Estimated by a model fitted to DFT

With surrogate HSE06, we obtain for the (Te_C–C_Si) defect complex in 3C-silicon carbide (space group #216) an E_bind (energy released on pairing) for C_Si^× + Te_C^•• + e⁻ -> (C_Si-Te_C)^• of 1.65 eV.
With ML-HSE06, we obtain for the (C_i–Ca_Hf) defect complex in monoclinic hafnium oxide an E_bind (energy released on pairing) for Ca_Hf′′ + C_i^× -> (Ca_Hf-C_i)′′ of 0.65 eV.